Q: What does ML-r²SCAN give for Mg3NbLa12 (space group P4/mmm)?
A: The λ at the reflectance dip is 531 nm.

Q: What does ML-r²SCAN+rVV10 give for YPo (space group Fm-3m, cubic)?
A: The λ at the reflectance dip is 511 nm.